These calculated values have been blurred a little, so none is exact

Q: What does approximate HSE06 give for interstitial Cl (Cl_i) diffusion in rutile GeO2 (P42/mnm) (+1 charge state)?
A: The barrier to migration in the [0 0 1] direction is 1.17 eV.

Q: What does approximate r2SCAN give for vacancy-assisted diffusion of substitutional Na on Mg sites in rock-salt MgO (Fm-3m) (-3 charge state) (remark: The guest and the vacancy have formal charges of one sign, so they may repel, and be kept together only by the definition)?
A: The migration barrier in all three dimensions is 1.66 eV.

Task: estimate the approximate r2SCAN result for interstitial Ge (Ge_i) diffusion in monoclinic ZrO2 (P21/c) (neutral).
Answer: migration barrier in the (1 0 0) plane 2.92 eV

Q: What does approximate r2SCAN give for vacancy-assisted diffusion of substitutional Mg on Hf sites in monoclinic HfO2 (P21/c) (-6 charge state) (remark: The guest and the vacancy have formal charges of one sign, so they may repel, and be kept together only by the definition)?
A: The barrier to migration in the [0 0 1] direction is 2.56 eV.

Task: estimate the approximate r2SCAN result for Li migration by the interstitial mechanism in TiO2 (I41/amd) (anatase, charge +1).
Answer: migration barrier in all three dimensions 0.47 eV

Q: What does approximate r2SCAN give for S migration by the interstitial mechanism in Ge (Fd-3m) (diamond-cubic, charge 0)?
A: The migration barrier in all three dimensions is 1.36 eV.

Task: estimate the approximate r2SCAN result for interstitial La (La_i) diffusion in zinc-blende CdTe (F-43m) (+3 charge state) (remark: The lowest form's or the saddle's largest moves, in the smaller cell and then in HSE06, add up to over 0.8 Å, so HSE06's value is less sure).
Answer: migration barrier in all three dimensions 1.97 eV

Task: estimate the approximate r2SCAN result for vacancy-assisted diffusion of substitutional Cu on Ta sites in rock-salt TaC (Fm-3m).
Answer: migration barrier in all three dimensions 3.46 eV

Q: What does approximate r2SCAN give for interstitial Br (Br_i) diffusion in rhombohedral TaLiO3 (R3c) (-1 charge state) (remark: In r2SCAN another form that isn't compact lies up to 0.5 eV below the one that the barrier counts from; The lowest form's or the saddle's largest moves, in the smaller cell and then in HSE06, add up to over 0.8 Å, so HSE06's value is less sure)?
A: The migration barrier in all three dimensions is 1.18 eV.

Task: estimate the approximate r2SCAN result for vacancy-assisted diffusion of substitutional Li on Zn sites in wurtzite ZnO (P63mc) (-3 charge state) (remark: The guest and the vacancy have formal charges of one sign, so they may repel, and be kept together only by the definition).
Answer: migration barrier in the (0 0 1) plane 0.46 eV

Q: What does approximate r2SCAN give for Cl migration by the interstitial mechanism in GaN (P63mc) (wurtzite, charge +1)?
A: The migration barrier in all three dimensions is 1.24 eV.

Q: What does approximate r2SCAN give for interstitial Al (Al_i) diffusion in orthorhombic YF3 (Pnma) (+3 charge state)?
A: The barrier to migration in the [0 1 0] direction is 2.51 eV.

Q: What does approximate HSE06 give for interstitial Hf (Hf_i) diffusion in rhombohedral YOF (R-3m) (+2 charge state, unpaired electrons: 2) (remark: If the spin changes on the way, to 0 unpaired electrons, the barrier in r2SCAN could be as low as 3.91 eV)?
A: The migration barrier in the (0 0 1) plane is 3.63 eV.

Task: estimate the approximate HSE06 result for interstitial H (H_i) diffusion in zinc-blende ZnSe (F-43m) (+1 charge state).
Answer: migration barrier in all three dimensions 0.62 eV

Task: estimate the approximate r2SCAN result for S migration by the vacancy mechanism in La2O3 (P-3m1) (hexagonal, on O's site, paired with a vacancy of O, charge +2).
Answer: migration barrier in the (0 0 1) plane 1.32 eV

Task: estimate the approximate HSE06 result for interstitial Mo (Mo_i) diffusion in bulk 2H-WS2 (P63/mmc) (+1 charge state, unpaired electrons: 5) (remark: r2SCAN's barrier changed by -0.10 eV from the smaller supercell to the larger, so it may not be converged in the cell's size).
Answer: migration barrier in the (0 0 1) plane 1.07 eV

Q: What does approximate r2SCAN give for vacancy-assisted diffusion of substitutional Zr on Al sites in zinc-blende AlAs (F-43m) (-2 charge state)?
A: The migration barrier in all three dimensions is 1.97 eV.

Task: estimate the approximate r2SCAN result for interstitial W (W_i) diffusion in zinc-blende GaP (F-43m) (neutral) (remark: If the spin changes on the way, to 2 unpaired electrons, the barrier in r2SCAN in the smaller cell could be as low as 2.00 eV; If the spin changes on the way, to 4 unpaired electrons, the barrier in r2SCAN could be as low as 1.76 eV; If the spin changes on the way, to 4 unpaired electrons, the barrier in HSE06 could be as low as 1.84 eV).
Answer: migration barrier in all three dimensions 2.84 eV

Task: estimate the approximate HSE06 result for interstitial Pt (Pt_i) diffusion in corundum Al2O3 (R-3c) (neutral) (remark: r2SCAN's barrier changed by +0.32 eV from the smaller supercell to the larger, so it may not be converged in the cell's size).
Answer: migration barrier in all three dimensions 1.65 eV

Q: What does approximate r2SCAN give for interstitial K (K_i) diffusion in bixbyite Y2O3 (Ia-3) (+1 charge state)?
A: The migration barrier in all three dimensions is 1.9 eV.

Q: What does approximate r2SCAN give for interstitial W (W_i) diffusion in ordered crystalline ZnGaInO4 (P2/m) (+4 charge state) (remark: In r2SCAN a form with the displaced host atom further from the guest, or the host further rearranged, lies up to 0.8 eV below the lowest compact form)?
A: The barrier to migration in the [0 1 0] direction is 1.5 eV.

Task: estimate the approximate HSE06 result for As migration by the interstitial mechanism in Ga2O3 (C2/m) (β-phase, charge +5) (remark: r2SCAN's barrier changed by +0.31 eV from the smaller supercell to the larger, so it may not be converged in the cell's size; In r2SCAN a form with the displaced host atom further from the guest, or the host further rearranged, lies up to 0.4 eV below the lowest compact form).
Answer: barrier to migration in the [0 0 1] direction 1.57 eV

Q: What does approximate r2SCAN give for vacancy-assisted diffusion of substitutional Cr on Zr sites in rock-salt ZrN (Fm-3m) (remark: The lowest form has the vacancy as far from the guest as the definition allows, so they may repel, and be kept together only by the definition)?
A: The migration barrier in all three dimensions is 3.83 eV.

Task: estimate the approximate r2SCAN result for interstitial S (S_i) diffusion in cuprite Cu2O (Pn-3m) (neutral, unpaired electrons: 2).
Answer: migration barrier in all three dimensions 0.32 eV

Q: What does approximate HSE06 give for Cl migration by the interstitial mechanism in InGaAs2 (P-4m2) (ordered zinc-blende, charge +1)?
A: The migration barrier in the (0 0 1) plane is 1.52 eV.

Q: What does approximate HSE06 give for interstitial Ge (Ge_i) diffusion in orthorhombic Si2N2O (Cmc21) (+2 charge state)?
A: The barrier to migration in the [0 0 1] direction is 1.02 eV.

Q: What does approximate r2SCAN give for interstitial Ag (Ag_i) diffusion in bixbyite Sc2O3 (Ia-3) (+1 charge state)?
A: The migration barrier in all three dimensions is 1.34 eV.

Q: What does approximate HSE06 give for Cl migration by the vacancy mechanism in Y3Al5O12 (Ia-3d) (garnet, on O's site, paired with a vacancy of O, charge +3)?
A: The migration barrier in all three dimensions is 2.62 eV.

Task: estimate the approximate r2SCAN result for Fe migration by the interstitial mechanism in AlN (P63mc) (wurtzite, charge 0, unpaired electrons: 2) (remark: 2 of the search's elastic bands or relaxations gave no result, which could hide a lower path).
Answer: migration barrier in the (0 0 1) plane 0.94 eV

Task: estimate the approximate r2SCAN result for interstitial Na (Na_i) diffusion in ordered zinc-blende Si0.5Ge0.5 (F-43m) (+1 charge state).
Answer: migration barrier in all three dimensions 0.66 eV

Task: estimate the approximate r2SCAN result for interstitial He (He_i) diffusion in orthorhombic NiSi (Pnma).
Answer: barrier to migration in the [0 1 0] direction 0.61 eV

Task: estimate the approximate r2SCAN result for interstitial Ge (Ge_i) diffusion in wurtzite BeO (P63mc) (+4 charge state) (remark: In r2SCAN another form that isn't compact lies up to 0.2 eV below the one that the barrier counts from).
Answer: migration barrier in all three dimensions 3.14 eV